CePO3 has a room-temperature ML-estimated optical dielectric constant of 3.25.